Machine-learning estimates, not calculations

Crystal, Theory, Remark, Work of separation [J/m²]
P63/mmc C(0001) on I4/mcm Ta5Ge3(101), ML-predicted r2SCAN+rVV10, -, 1.07
rock salt-structured NbC (001)/Cu (111) interface, ML-predicted r2SCAN+rVV10, "this method has passed no lab check, and failed one on pairs that react", 2.39
CrB-structured NbB (111)/Sr (111) interface, ML-predicted r2SCAN+rVV10, "this method has passed no lab check, and failed one on pairs that react", 2
I41md NbP(103) on Pm-3m AuZn(110), ML-predicted r2SCAN+rVV10, -, 1.85